crystal	symmetry	system	theory	remark	estimated gap at face [eV]
KEr2CuSe4	Cmcm, orthorhombic	(011) surface	ML-DFT (r2SCAN)	4f levels left out	0.88
potassium hexafluoroplatinate(IV)	R-3, rhombohedral	(0001) surface	ML-r2SCAN+rVV10	-	3.42
CdGe4CN4	R-3m	(11-20) surface	ML-DFT (r2SCAN)	-	0.84
KAgB2Se4	Fmmm	(115) surface	ML-DFT (r2SCAN)	-	1.64
Gd2WO6	Cmce, orthorhombic	(110) surface	ML-DFT (r2SCAN)	-	2.97
BaFeF4	Cmc21	(010) surface	ML-r2SCAN+U	-	3.21
Ra2Ag(PO4)2	C2/m, monoclinic	(100) surface	ML-DFT (r2SCAN)	-	0.63
AgIn5S8	F-43m	(110) surface	ML-DFT (r2SCAN)	-	0.35
Rb3LaAs2O6	P-3m1, trigonal	(10-13) surface	ML-DFT (r2SCAN)	-	2.96
Hf2H5CdN3O5S	P-1, triclinic	(1-12) surface	ML-r2SCAN+rVV10	-	3.45
SrLa2MnO6	Pmmn, orthorhombic	(010) surface	ML-r2SCAN+U	-	1.62
NaVOF4	P2_1/c, monoclinic	(100) surface	ML-DFT (r2SCAN)	-	3.76
Sr2AlSbO6	Fm-3m, cubic	(110) surface	ML-r2SCAN+U	-	2.29
RbTmTe2	R-3m, rhombohedral	(10-14) surface	ML-r2SCAN+rVV10	4f levels left out	1.64
Zn4Ta2O9	P-3c1	(10-10) surface	ML-DFT (r2SCAN)	-	3.43
ScPdAs	F-43m, cubic	(110) surface	ML-DFT (r2SCAN)	-	0.14